Within ML-r2SCAN+rVV10, CuCd3AlTe5 in C2221 is found to have a Debye temperature of the mean phonon frequency of 238 K.